crystal  symmetry  method  offset of the lowest direct gap above the band gap computed with DD-r²SCANH [eV]
Cd1 Cs2 Ge1 O4  Pc  ML-DD-r²SCANH with spin-orbit coupling  0.029
Ag2 O6 Sb1 V1  P-1  ML-DD-r²SCANH with spin-orbit coupling  0.043
potassium lithium niobium oxide (KLi4NbO5)  P-1  ML-DD-r²SCANH with spin-orbit coupling  0.088
Al1 K1 Rb2 Se2 Te1  P21/c  ML-DD-r²SCANH with spin-orbit coupling  0.020
In1 P1 Te1 Zn1  R3m  ML-DD-r²SCANH with spin-orbit coupling  0.000
beryllium cadmium oxide (Be4CdO5)  P-1  ML-DD-r²SCANH with spin-orbit coupling  0.139
Bi3YS6  P21/c  ML-DD-r²SCANH with spin-orbit coupling  0.116
InBP2  R3m  ML-DD-r²SCANH with spin-orbit coupling  0.265
ZnIn2Te2Se2  P1  ML-DD-r²SCANH with spin-orbit coupling  0.002
bismuth gallium selenide (BiGaSe3)  Cmc21  ML-DD-r²SCANH with spin-orbit coupling  0.141
sodium indium iodide (NaIn2I3)  P-3m1  ML-DD-r²SCANH with spin-orbit coupling  0.043
Cu2FeGeO4  P-3m1  ML-DD-r²SCANH with spin-orbit coupling  0.329
O6 Sc2 V1  C2/c  ML-DD-r²SCANH with spin-orbit coupling  0.035
yttrium indium sulfide (YInS3)  R3m  ML-DD-r²SCANH with spin-orbit coupling  0.004
tin hafnium oxide (SnHfO4)  Cmmm  ML-DD-r²SCANH with spin-orbit coupling  0.000
Lu3AlO6  Cmc21  ML-DD-r²SCANH with spin-orbit coupling  0.103
Rb4 S4 Si1  Cc  ML-DD-r²SCANH with spin-orbit coupling  0.028
lithium indium selenide (Li4In6Se11)  C2  ML-DD-r²SCANH with spin-orbit coupling  0.000
CaBe2Te3  Cmc21  ML-DD-r²SCANH with spin-orbit coupling  0.108
As3 Ca2 P3 Pa2 Sr2  I4mm  ML-DD-r²SCANH with spin-orbit coupling  0.054
rock-salt SrPo  -  ML-DD-r²SCANH with spin-orbit coupling  0.348
F3 H4 K3 Zn2  P3m1  ML-DD-r²SCANH with spin-orbit coupling  0.246
potassium sodium copper sulfide (KNaCu6S4)  C2/m  ML-DD-r²SCANH with spin-orbit coupling  0.022
Li2Sr2Sn2Te5  P-3m1  ML-DD-r²SCANH with spin-orbit coupling  0.012